Please note that all values here are machine-learned estimates of the indicated method's results, not actual calculations or measurements. Some random noise has been added.

In ML-estimated r²SCAN+rVV10, the work of separation (relaxed, with the impurity staying on whichever surface gives the lower energy) associated with Cu(001) deposited over 0.42 ML of titanium on polar orthorhombic hafnia-type HfO2(110) (remark: this method failed a lab check: a work of adhesion's change between two substrates) is 2.7 J/m2.
In the ML-estimated r2SCAN description of the Tl(0001)/LiTaO3(10-10) junction incorporating 10.7 oxygen atoms per square nanometre (remark: not checked against measurements), the relaxed work of adhesion is 0.1 J/m2.
Note that the ML-estimated r2SCAN relaxed work of separation (cost per unit area of detaching the film, with the impurity on the more favourable face) for Pt(111) on PtCoO2(01-12) with a sheet density of 7.7e14 oxygen atoms per cm² where the two meet (remark: not checked against measurements) is about 1.3 J/m2.
The separation energy per unit area (after relaxation, impurity kept on the side that minimizes the energy) that ML-estimated r2SCAN assigns to the Rh(001)/MoN(10-11) junction incorporating 0.17 ML of magnesium (remark: not checked against measurements) is 2.8 J/m2.
The ML-estimated r²SCAN+rVV10 data give the impurity-modified work of separation for the W(110)-on-RhSi(001) interface carrying 3.4 atoms of nitrogen per square nanometre (remark: this method has passed no lab check, and failed one on pairs that react) as 3.2 J/m2.
The ML-estimated r2SCAN prediction for the work of separation of Rh(111) deposited over carbon at a coverage of 0.85 ML on LiGaO2(010) (remark: not checked against measurements) is 0.9 J/m2.
If you need the separation energy per unit area (after relaxation, impurity kept on the side that minimizes the energy) for the Sn(100)/ZnAl2O4(001) junction incorporating nitrogen at a coverage of 2/3 ML (remark: not checked against measurements), ML-estimated r2SCAN gives 0.8 J/m2.
Based on ML-estimated r²SCAN+rVV10, the work of adhesion (energy per area to part the interface into relaxed surfaces, leaving the impurity where the energy is lower) for the interface between NiAl(110) and TiB(101) containing carbon at an areal density of 8.6 nm^-2 (remark: this method has passed no lab check, and failed one on pairs that react) is estimated at 2.8 J/m2.
Note that the ML-estimated r²SCAN+rVV10 relaxed separation work for Ir(111) deposited over 7.0e14 atoms/cm² of oxygen on Al-terminated Ti3AlC2(0001) (remark: this method has passed no lab check, and failed one on pairs that react) is 4.1 J/m2.
ML-estimated r²SCAN+rVV10 puts the work of separation for In(101)/TaN-terminated Ta2N(11-21) with boron at 0.91 monolayer coverage between film and substrate (remark: this method has passed no lab check, and failed one on pairs that react) at 2.1 J/m2.
The short answer is that the ML-estimated r²SCAN+rVV10 relaxed work of separation for the interface between Nb(110) and LiF(110) containing chromium at 9.0 atoms per nm² (remark: this method failed a lab check: a work of adhesion's change between two substrates) is 1.2 J/m2.
[ML-estimated r²SCAN+rVV10] The interfacial work of separation (both surfaces relaxed, impurity retained by the one that binds it more strongly) for the Ni(111)-on-KTaO3(110) interface carrying 11.2 chlorine atoms per square nanometre (remark: this method failed a lab check: a work of adhesion's change between two substrates) is 0.6 J/m2.
At the ML-estimated r2SCAN level, the impurity-modified work of separation for the Sn(100)/baddeleyite-type HfO2(001) stack with 9.5 atoms/nm² of zirconium between the layers (remark: not checked against measurements) is 1.94 J/m2.
At the ML-estimated r2SCAN level, the relaxed work of separation (cost per unit area of detaching the film, with the impurity on the more favourable face) for the Sb(0001)/TaN-terminated ε-TaN-type TaN(11-21) stack with 5.7 atoms of fluorine per square nanometre between the layers (remark: not checked against measurements) is 0.09 J/m2.
For the interface between Ti(0001) and TeO2(101) containing manganese at a dose of 1.4e15 cm^-2 (remark: not checked against measurements), ML-estimated r2SCAN gives the interfacial work of separation (both surfaces relaxed, impurity retained by the one that binds it more strongly) as 3.51 J/m2.
Estimated interfacial work of separation (both surfaces relaxed, impurity retained by the one that binds it more strongly) for Bi(0001) on Ta-terminated Ta2AlC(0001) with nitrogen at an areal density of 4.9 nm^-2 where the two meet (remark: not checked against measurements) (ML-estimated r2SCAN): 0.58 J/m2.
For the Na(110)/N-terminated tungsten carbide-type TaN(0001) boundary decorated with 1.2e15 aluminum atoms per square centimetre (remark: this method has passed no lab check, and failed one on pairs that react), the ML-estimated r²SCAN+rVV10 relaxed adhesion energy (work per area to split the interface, minimized over which surface keeps the impurity) is 1.4 J/m2.
The short answer is that the ML-estimated r2SCAN relaxed separation work for an interface holding 3.8e14 atoms/cm² of nitrogen between Al3Sc(111) and HfSi(210) (remark: not checked against measurements) is 2.2 J/m2.
